Estimated by a model fitted to DFT

Within ML-predicted HSE06, Sb on Si's site next to interstitial Fe in zinc-blende SiGe (F-43m) (an ordered alloy) is found to have a binding energy Eb (Sb_Si⁺ + Fe_i⁰ -> (Sb_Si–Fe_i)⁺, positive if bound) of 0.05 eV.

Within surrogate HSE06, the chlorine-phosphorus pair (Cl_i–P_B) in cubic BAs (F-43m, No. 216) is found to have a binding energy Eb (neutral defects, positive if bound) of 1.23 eV.

Within estimated HSE06, Cl on C's site next to interstitial Co in 4H-SiC (P63mc) is found to have a binding energy Eb (Cl_C³⁺ + Co_i⁺ -> (Cl_C–Co_i)⁴⁺, positive if bound) of -1.57 eV.

Within ML-HSE06, the lithium-carbon pair (Li_Hf–C_O) in monoclinic HfO2 (remark: shallow levels aren't counted) is found to have a (+/0) defect level above the top of the valence band of 3.47 eV.

Within ML-estimated HSE06, the phosphorus-magnesium pair (P_O–Mg_Si) in low quartz (SiO2) is found to have a binding energy Eb (neutral defects, positive if bound) of 5.3 eV.

Re on Zn's site next to interstitial vanadium (V, which isn't a vacancy) in wurtzite ZnO (P63mc) was studied in ML-predicted HSE06, where its binding energy Eb (p-type limit, EF = Ev, positive if bound) equals -3.09 eV.

Within ML-HSE06, the chlorine-barium pair (Cl_i–Ba_Be) in wurtzite BeO (remark: shallow levels aren't counted) is found to have a (0/−) defect level below the bottom of the conduction band of 3.93 eV.

Within surrogate HSE06, the magnesium-lithium pair (Mg_Ga–Li_Ga) in zinc-blende GaP (remark: shallow levels aren't counted) is found to have a (−/2−) defect level above the top of the valence band of 0.52 eV.

The manganese-carbon pair (Mn_Al–C_Al) in wurtzite AlN (P6_3mc, No. 186) was studied in ML-HSE06 (remark: shallow levels aren't counted), where its (+/0) defect level above the top of the valence band equals 1.82 eV.

The fluorine-arsenic pair (F_O–As_O) in cubic Y2O3 was studied in ML-estimated HSE06, where its binding energy Eb (neutral defects, positive if bound) equals 2.97 eV.

Within estimated HSE06, diffusion of interstitial carbon in Al2O3 (R-3c, No. 167) (corundum, doubly positive) is found to have a migration barrier of 3.17 eV.

Within ML-HSE06, the vacancy-silver pair (V_N–Ag_Ga) in wurtzite GaN (P6_3mc, No. 186) is found to have a binding energy Eb (p-type limit, EF = Ev, positive if bound) of 1.61 eV.

The tungsten-tungsten pair (W_In–W_In) in ZnGaInO4 (P2/m, No. 10) (chemically ordered alloy) was studied in ML-predicted HSE06 (remark: shallow levels aren't counted), where its (6+/4+) defect level above the top of the valence band equals 1.48 eV.

Al on Ge's site next to Au on Ge's site in diamond-cubic Ge (Fd-3m) was studied in ML-HSE06, where its binding energy Eb (p-type limit, EF = Ev, positive if bound) equals 0.63 eV.

The tin-chlorine pair (Sn_Al–Cl_As) in zinc-blende AlAs was studied in surrogate HSE06, where its binding energy Eb (Cl_As²⁺ + Sn_Al⁺ -> (Cl_As–Sn_Al)³⁺, positive if bound) equals -0.86 eV.

The fluorine-fluorine pair (F_i–F_As) in zinc-blende GaAs (F-43m, No. 216) was studied in ML-HSE06, where its binding energy Eb (F_As⁰ + F_i⁻ -> (F_As–F_i)⁻, positive if bound) equals 1.23 eV.